compound  symmetry  method  remark  result
LiNbAlNiPt  P63/mmc  ML-hybrid DFT (HSE06)  -  estimated band-gap energy 0.04 eV
Zr-Sc-Sn-Ir compound Zr5Sc3Sn4Ir12  P-6m2  ML-DFT (r2SCAN)  -  ΔEf -0.83 eV per atom
Gd6MoO12  R-3  ML-DFT (r2SCAN)  -  hole effective mass mh* 4.6 m_e
amorphous Te74Ag18Zn8 oxide  -  ML-DFT (r2SCAN)  a learned potential made the glass  static dielectric constant ε0 21.7
barium scandium sulfide Ba3Sc2S6  I4/mmm  ML-hybrid DFT (HSE06)  -  high-frequency dielectric constant ε∞ 5.07
crystalline Ti3TaC4 on amorphous SiO2  -  ML-DFT (r2SCAN)  a learned potential made the glass  work per unit area to separate the interface without relaxation 0.73 J m⁻²
bilayer ThTe3  -  ML-r²SCAN+rVV10  this method failed a lab check  work of separation W_sep 0.294 J m⁻²
Si17C18  R3  ML-DFT (r2SCAN)  without LO-TO splitting  maximum zone-center phonon frequency (no LO-TO splitting) 968 1/cm